CsFe2Te2 [Cmmm]; ML-r2SCAN+rVV10; isotropic average of the lattice thermal conductivity tensor at 300 K without isotopic disorder (phonon Boltzmann equation, r2SCAN meta-GGA): 1.62 W/m-K
Cr2OsO6 [P42/mnm], Cr and Os on each other's sites, charge: 0; ML-r2SCAN; total energy change on exchanging the positions of two nearby atoms: 0.85 eV
Tc14Ni [P42/mnm], (100) surface; ML-r2SCAN; WF: 4.74 eV
ordered Hf0.25Zr0.75O2 [P1, no. 1], Fe-on-Hf substitution (Fe_Hf); ML-r2SCAN with HSE06 band edges (remark: further charges may be stable); (-/0) charge transition level above the VBM: 1.24 eV
B4SmTa [P6/mmm, no. 191], (10-11) surface plane; ML-r2SCAN+rVV10; surface formation energy: 2.78 J m-2
LaGaxSc1−xO3 (x = 0.5)/SrZrxSn1−xO3 (x = 0.75) heterostructure, (001) orientation, at the in-plane lattice constant of PrScO3; an ML model of a dielectric-dependent hybrid with spin–orbit coupling (remark: this method failed a lab check); ΔE_v (LaGa0.5Sc0.5O3 relative to SrZr0.75Sn0.25O3): 0.62 eV
LaSm4Zn2Ni2Rh6 [I4/mmm]; ML-r2SCAN; G-modulus: 35.7 GPa
Ag3Cu3Pd8Sr2Te2 [P4mm, no. 99]; ML-r2SCAN; average linear thermal expansivity at T = 300 K: 16.6 ×10⁻⁶ K⁻¹
a-Zn–C–N–H (61 at.% Zn, 15 at.% C, 18 at.% N and 6 at.% H, 2.643 g/cc); ML-r2SCAN+rVV10 (remark: a learned potential made the glass); energy of formation ΔE_f: 0.11 eV/atom
ordered Mg0.75Cd0.25Se [P-43m, no. 215], Cd antisite on the Se site (Cd_Se); ML-r2SCAN+rVV10 with HSE06 band edges (remark: further charges may be stable); (0/+) charge transition level above the VBM: 2.12 eV
Ti2AgRh [P4/mmm]; ML-r2SCAN; Drude plasma energy ħΩ_p: 4.16 eV
Si2Th [P4_2/mmc, no. 131], (112) surface plane; ML-r2SCAN+rVV10; WF: 3.73 eV
AgBa2Sn4Zn3 [I4/mmm, no. 139]; ML-r2SCAN; estimated VBM–CBM gap: 0.00 eV
a-AlSiHfOx (Al:Si:Hf = 52:26:22); ML-r2SCAN (remark: a learned potential made the glass); total dielectric constant (electronic + ionic): 9.0
Be4LiN8V3 [P-4, no. 81], (101) surface plane, from the bulk band edges; ML-HSE06; IP: 6.42 eV
ordered Zr0.5Ti0.5Ni3 [Pbam, no. 55]; ML-LDA; incompressibility: 221 GPa